# Estimates from a network trained on simulations for known or invented materials (not first-principles results)

At the ML-r²SCAN+rVV10 with HSE06 band edges level, ErSb(100)/GeAsSe(001) (remark: this method failed a lab check; 4f levels left out) shows a Schottky barrier to the conduction band of 0.53 eV.

At the ML-r²SCAN+rVV10 with HSE06 band edges level, a film of Zn(0001) on SrMoO₄(001) shows a Schottky barrier to the conduction band of 0.88 eV.

At the ML-r²SCAN+rVV10 level, a-Hf₀.₄₆Al₀.₃₂La₀.₁₆Zr₀.₀₆O₁.₅₁N₀.₁₇ (remark: a learned potential made the glass) shows a Young's modulus (Y) of 132 GPa.

At the ML-r²SCAN+rVV10 level, Tl₂BiInS₄ (C2/m, no. 12) (remark: without LO-TO splitting) shows a highest Γ-point phonon frequency of 272 cm-1.

At the ML-r2SCAN meta-GGA level, Au₂TiSn (P4/mmm, no. 123) shows an estimated band gap of 0.00 eV.

According to ML-r2SCAN meta-GGA, Sr₄Ga₂GeP₆ (Pnma, no. 62) has a CBM effective mass of 0.35 mₑ.

According to ML-r²SCAN+rVV10, HfGeSe4 (Cmc21) has an average lattice thermal conductivity κL at 300 K without isotope scattering (Boltzmann transport equation, r2SCAN) of 5.5 W/m·K.

According to ML-r²SCAN+rVV10 with HSE06 band edges, the point defect Nb_Ti in TiS₂ (R3̄m, no. 166) (under the most favorable growth conditions for the defect) (remark: further charges may be stable) has a formation energy with the Fermi level at midgap of 0.40 eV.

At the ML model of the study of adsorption in HSE06 (starting from r²SCAN's structures) level, the Cr₃N (210) surface (Pnma, no. 62) shows a HSE06-calculated oxygen adsorption energy ΔE_O of -1.93 eV.

At the ML-r2SCAN meta-GGA level, amorphous Ni47B35W18 (remark: a learned potential made the glass) shows a mass per unit volume of 10.88 g/cc.

At the ML-r²SCAN+rVV10 level, a film of Pt(001) on LiGaO₂(010) (remark: this method failed a lab check) shows an interfacial cleavage energy of 1.59 J/m².

According to ML-r²SCAN+rVV10 with HSE06 band edges, I4mm BaSrTi2O6(100) [perovskite (110)] on R-3m BaGeF6(01-12) has a barrier height for holes going from the film to the substrate of 3.72 eV.